AgIn(SeO4)2 [C2/m] (T = 300 K) was studied in ML-DFT (r2SCAN), where its Cv-weighted anharmonic phonon linewidth as % of frequency equals 6.43.
Within ML-DFT (r2SCAN), La4TiO8 [Pnma] (T = 300 K) is found to have a Cv-weighted anharmonic phonon linewidth as % of frequency of 3.48.